# Predictions of a model fitted to DFT for possibly hypothetical materials (not calculations)

ML-hybrid DFT (HSE06) run on monoclinic NaRbCrO4 (P21/m) finished: predicted band gap = 4.59 eV
ML-hybrid DFT (HSE06) run on monoclinic K2Sn2S3 (C2/m) finished: predicted band gap = 1.54 eV
ML-hybrid DFT (HSE06) run on cubic CuFe3O6 (Ia-3) finished: predicted band gap = 1.72 eV
ML-hybrid DFT (HSE06) run on monoclinic Sr4Mg2Sc3BO12 (C2/m) finished: predicted band gap = 4.90 eV
ML-G0W0 with spin-orbit coupling run on Ca3LuSn6S11 (Fddd) finished: predicted band gap = 0.47 eV
ML-hybrid DFT (HSE06) run on orthorhombic MgGe2N2 (Pnma) finished: predicted band gap = 0.99 eV
ML-hybrid DFT (HSE06) run on monoclinic LuTaO4 (P2/c) finished: predicted band gap = 5.78 eV
ML-hybrid DFT (HSE06) run on tetragonal Cs2HgSnTe4 (I-42m) finished: predicted band gap = 1.36 eV
ML-hybrid DFT (HSE06) run on rhombohedral Sc2Al8In2As2O21 (R3) finished: predicted band gap = 4.49 eV
ML-hybrid DFT (HSE06) run on monoclinic NaAlSn7P2 (P21/m) finished: predicted band gap = 0.40 eV
ML-hybrid DFT (HSE06) run on B18H24In2 (P-1) finished: predicted band gap = 4.29 eV
ML-G0W0 with spin-orbit coupling run on cubic Li12MoH16Ru (Fm-3m) finished: predicted band gap = 2.22 eV